Machine-learning estimates, not calculations

Crystal	Functional	Remark	Interface separation energy [J/m²]
film of Y(0001) on Si-terminated Mo3Si(110)	estimated r²SCAN+rVV10	this method has passed no lab check, and failed one on pairs that react	3.18
film of Cd(0001) on W2C(101)	estimated r²SCAN+rVV10	this method has passed no lab check, and failed one on pairs that react	2.22